Output of a DFT surrogate (not first-principles results)

[ML-r²SCAN+U and HSE06] Fe1 Mg2 O6 Tc1 (space group #146): electronic permittivity = 6.30
[ML-r2SCAN] Al in Ir at 700 K: free energy of segregation to grain boundaries = -0.23 eV
[ML-r2SCAN] LaAlH6 (space group R-3m): hole mass = 0.76 m_e
[ML-r²SCAN+D3] amorphous germanium-arsenic-selenium (4 at.% Ge, 65 at.% As and 31 at.% Se) (remark: a learned potential made the glass): formation energy = 0.04 eV/atom
[ML-r²SCAN+rVV10] zirconium silicon selenide/single-layer zirconium nitride chloride contact: unrelaxed work of separation = 0.23 J/m²
[ML-r²SCAN with hybrid band edges] B0.6Si0.4O1.7/InAlAs2 stack (remark: a learned potential made the glass; this method failed a lab check): electron barrier = 3.85 eV
[ML-r²SCAN+rVV10] AlGaAs2 (100) [P-4m2] [zincblende (110)]/beryllium silicon nitride (010) [Pna21] stack (remark: this method failed a lab check): work of separation = 1.28 J/m²
[ML-r²SCAN+rVV10] Ag1 S1 Se2 (space group #123): plasma frequency = 5.97 eV
[ML-RPBE] Co1 Li1 S2 (10-13) surface (space group #164): adsorption energy of O by RPBE = 1.50 eV
[ML-r2SCAN] Al1 As1 Fe2 S2 (space group #14): mean electron effective mass = 3.6 m_e
[ML-r²SCAN+rVV10] I5 Rb1 Tl4 (space group #71): hole mass = 0.63 m_e
[ML-r²SCAN with hybrid band edges] amorphous Ge0.9Zn0.1O1.9 on GaN (remark: a learned potential made the glass; this method failed a lab check): electron barrier = 0.83 eV
[ML-RPBE] Hf1 Rh6 Ti5 (103) surface (space group #71): adsorption energy of H by RPBE = -0.62 eV
[ML-r²SCAN+rVV10] amorphous Zr49Ga39Zn12 oxide (remark: a learned potential made the glass): density = 5.36 g/cm³
[ML-r²SCAN+rVV10] Gd1 P1 S1 (space group #164): formation energy = -1.64 eV/atom
[ML-r²SCAN with HSE06 band edges] Ba5Ge2O9 (space group P321), O vacancy (remark: further charges may be stable): transition level above valence band (+1/0) = 2.54 eV
[ML-r2SCAN] Pt2 Sc1 Sr1 Zn2 (space group #164): formation energy = -0.88 eV/atom
[ML-r²SCAN with HSE06 band edges] Ag2 F1 N1 O3 (space group C2/c, no. 15), Pr substituting for Ag, growth conditions giving the lowest defect formation energy (remark: further charges may be stable): formation energy with Fermi level in mid gap = 3.41 eV
[ML-r²SCAN+rVV10 with HSE06 band edges] monolayer BiOBr on Pd(110) (remark: this method failed a lab check): electron barrier = -0.22 eV
[ML-HSE06] F5 Li2 (space group #12): estimated band gap = 3.47 eV
[ML-r2SCAN] film of PdSn on diamond (110): interface energy = 4.60 J/m²
[ML-r2SCAN] amorphous Si76Zn15B9 oxynitride with 37% N (remark: a learned potential made the glass): static dielectric constant = 6.28
[ML-r2SCAN] Cu2 Fe7 Mn7 Sc2 (113) surface (space group #115): work function = 3.97 eV
[ML-r²SCAN+rVV10 with HSE06 band edges] zinc thioaluminate (111) [Fd-3m]/hafnium oxide (010) [Pbca]: valence offset (film less substrate) = 2.50 eV
[ML-HSE06 on a learned potential's paths] ordered ZnSn0.5Si0.5N2 (space group #82), zinc diffusing interstitially, ion charge: 2, path: the easiest: migration barrier = 0.80 eV
[ML-r²SCAN+rVV10] ordered LiSn0.5Si0.5Te2 (010) surface (space group #4), from the bulk band edges: ionization energy = 5.13 eV
[ML-r2SCAN] Al6 Mg2 Pd2 Rh1 (space group #63): bulk modulus = 106 GPa
[ML-r2SCAN] C6 N19 Nb1 Sr2 (space group #12): electronic permittivity by r2SCAN = 3.37
[ML-r2SCAN] tricobalt tetrasulfide (100) surface (space group #227), from the bulk band edges: ionization energy = 5.76 eV
[ML-r²SCAN+rVV10] amorphous Ga42Ge31In27 oxide (remark: a learned potential made the glass): Young's modulus = 98 GPa
[ML-r²SCAN+rVV10] CaZrO3 (space group R-3c): shear modulus = 92 GPa
[ML-r2SCAN] Ga31 Hg1 O48 (space group #1): shear modulus = 90 GPa